Surrogate-model predictions

- diamond cubic Si in Fd-3m, fluorine in place of one silicon atom paired with sulfur substituting for silicon: ML-predicted HSE06 (remark: shallow levels aren't counted) transition level above valence band (0/-1) 1.12 eV
- wurtzite GaN in P63mc, C atom at an interstitial site beside As replacing a N atom: surrogate HSE06 (remark: shallow levels aren't counted) energy of the 0/-1 transition above the valence band top 2.97 eV
- α-Al2O3 in R-3c, Y_Al-C_i pair: ML-HSE06 (remark: shallow levels aren't counted) 0/-1 level, VBM-referenced 5.06 eV
- 4H-SiC in P63mc, vanadium in an interstitial position neighboring F in an interstitial position: estimated DFT-HSE06 (remark: shallow levels aren't counted) (+/0) defect level above the top of the valence band 1.92 eV
- beta-Ga2O3 in C2/m, interstitial Cl beside a Sb atom occupying a Ga site: ML-predicted HSE06 (remark: shallow levels aren't counted) transition level above valence band (+3/+2) 2 eV
- germanium, Co on Ge's site next to interstitial Cu: ML-predicted HSE06 (remark: shallow levels aren't counted) transition level above valence band (+1/0) 0.12 eV
- A-type La2O3, Ta at a La site beside Re substituting for La: ML-estimated HSE06 (remark: shallow levels aren't counted) transition level above valence band (-1/-2) 4.68 eV
- zinc-blende GaAs in F-43m, Mg on Ga's site next to Sr on Ga's site: ML-HSE06 (remark: shallow levels aren't counted) (+1/0) level measured from the valence band maximum 0 eV
- m-ZrO2, one F atom in an interstitial position paired with Ba occupying one Zr site at nearest-neighbour distance: ML-HSE06 (remark: shallow levels aren't counted) transition level above valence band (0/-1) 0.97 eV
- wurtzite AlN, complex of an interstitial Co atom and an extra O atom between lattice sites at nearest-neighbour separation: surrogate HSE06 (remark: shallow levels aren't counted) +1/0 thermodynamic level (from VBM) 2.61 eV
- polar orthorhombic HfO2, La_Hf substitution next to Lu on the Hf site: ML-estimated HSE06 (remark: shallow levels aren't counted) +2/+1 charge-state transition energy above the VBM 0.42 eV
- cubic ZnTe, B_Zn-Na_i complex: surrogate HSE06 (remark: shallow levels aren't counted) energy of the +2/0 transition above the valence band top 1.61 eV